Surrogate-model predictions

P-31c Ti3O(0001) on Fm-3m KF(100) by surrogate r2SCAN+rVV10 (remark: this method failed a lab check: work of separation) -> work of separation 0.69 J/m²
cubic TaIr3(111) deposited on cubic FeNi3(111) by surrogate r2SCAN+rVV10 -> work of separation 4.66 J/m²
hexagonal Hf(0001) deposited on tetragonal GeO2(110) by surrogate r2SCAN+rVV10 (remark: this method failed a lab check: work of separation) -> work of separation 3.38 J/m²
rhombohedral CaGa2As2(10-14) deposited on orthorhombic InSbS3(001) by surrogate r2SCAN+rVV10 -> work of separation 0.86 J/m²
hexagonal Zn(0001) deposited on cubic TbHg(100) by surrogate r2SCAN+rVV10 -> work of separation 2.1 J/m²
cubic SrMg(100) deposited on bcc Nb(110) by surrogate r2SCAN+rVV10 -> work of separation 2.14 J/m²
fcc Pt(111) deposited on Mn5Si3-type Y5Si3(10-10) by surrogate r2SCAN+rVV10 -> work of separation 4.63 J/m²
hexagonal YGa2(0001) deposited on tetragonal BaWO4(101) by surrogate r2SCAN+rVV10 (remark: this method failed a lab check: work of separation) -> work of separation 0.98 J/m²
Nb(110) deposited on B-ended aluminium diboride-structured ScB2(0001) by surrogate r2SCAN+rVV10 (remark: this method has passed no lab check, and failed one on pairs that react) -> work of separation 7.16 J/m²
tetragonal PaAs2(001) deposited on hexagonal Pt2Si3(0001) by surrogate r2SCAN+rVV10 -> work of separation 1.6 J/m²
trigonal CaMg2Bi2(0001) deposited on cubic CuI(111)A by surrogate r2SCAN+rVV10 -> work of separation 0.5 J/m²
L10 NbIr(110) deposited on hexagonal ZnS(10-10) [4H polytype] by surrogate r2SCAN+rVV10 (remark: this method failed a lab check: work of separation) -> work of separation 1.98 J/m²